Machine-learning estimates, not calculations

estimated r²SCAN+rVV10 predicts that Fm-3m DyH2(111) on P63/mmc Na3P(0001) (remark: this method failed a lab check: work of separation) has an ideal work of separation of 0.62 J/m^2.

estimated r²SCAN+rVV10 gives a film of Fm-3m Ca (111) on Fm-3m Ni (110) an ideal work of separation of 3.15 J/m^2.

estimated r²SCAN+rVV10 predicts that a film of Pnma HfSi (110) on Fd-3m La2Zr2O7 (110) (remark: this method failed a lab check: work of separation) has an ideal work of separation of 1.19 J/m^2.

estimated r²SCAN+rVV10 gives a film of Fm-3m HfN (100) on P2_12_12_1 Ag2GeO3 (001) (remark: this method failed a lab check: work of separation) an ideal work of separation of 2.43 J/m^2.

estimated r²SCAN+rVV10 gives a film of Ag (001) on IrO2 (110) (rutile type) (remark: this method has passed no lab check, and failed one on pairs that react) an ideal work of separation of 1.82 J/m^2.

estimated r²SCAN+rVV10 gives a film of Pnma YCrO3 (001) on Pnnm PtO2 (100) an ideal work of separation of 3.36 J/m^2.

estimated r²SCAN+rVV10 predicts that a film of P2_12_12_1 BaSiO3 (001) on I4_1/a BaWO4 (101) has an ideal work of separation of 0.66 J/m^2.

estimated r²SCAN+rVV10 gives a film of Fm-3m Al (100) on I4/mcm Co2B (211) an ideal work of separation of 4.02 J/m^2.

estimated r²SCAN+rVV10 gives a film of Fm-3m NiSi2 (111) on F-43m GaN (111)B (remark: this method failed a lab check: work of separation) an ideal work of separation of 2.76 J/m^2.

estimated r²SCAN+rVV10 predicts that a film of P4_2/mnm RuO2 (100) on Pnma Sb2S3 (100) (remark: this method failed a lab check: work of separation) has an ideal work of separation of 0.6 J/m^2.

estimated r²SCAN+rVV10 gives P63mc MoN(10-10) on Pnma FeB(210) an ideal work of separation of 3.26 J/m^2.

estimated r²SCAN+rVV10 gives P63/mmc MoSe2(0001) on C2/m Ga4GeO8(20-1) an ideal work of separation of 0.3 J/m^2.